Calculated results with some random noise added

{"compound": "monoclinic HfO2", "space_group": "P21/c", "system": "Hf vacancy", "method": "approximate HSE06 hybrid DFT", "remark": "the host may rearrange around v_Hf(0); the host may rearrange around v_Hf(-1)", "transition level above valence band (0/-1) [eV]": 2.07}
{"compound": "alpha-aluminium oxide", "space_group": "R3̄c, rhombohedral", "system": "(Mg_Al + N_O) complex", "method": "approximate HSE06 hybrid DFT", "transition level above valence band (+2/+1) [eV]": 1.71}